Compound	Space group	Functional	Result
CsSrScBr6	P-31c	ML-r2SCAN+rVV10 shifted to the HSE06 gap	theoretical maximum power conversion efficiency of a 0.5 μm thick solar cell from direct absorption 0.0 %
monoclinic Sr₃Al₂P₄	C2/c	ML-r2SCAN+rVV10	speed of sound (transverse waves) 3.20 km s⁻¹
rhombohedral Fe₃B₃P₂Ru	R3m	ML-r2SCAN	elastic stiffness constant C33 405 GPa
orthorhombic Y₈Tl₃NSe₃	Ama2	ML-r2SCAN+rVV10	Im ε_inter at ħω = 1.25 eV 19.8